Estimated by a model fitted to DFT

crystal  space group  case  functional  remark  result
monoclinic HfO2  P21/c  nearest-neighbour configuration of interstitial Be and one W atom in place of a host Hf atom  surrogate HSE06  -  binding energy of the 0 complex 0.47 eV
4H-SiC  P63mc  phosphorus in place of one carbon atom paired with a chromium atom at an interstitial site  ML-predicted HSE06  shallow levels aren't counted  ε(+1/0) above the valence band maximum 2.52 eV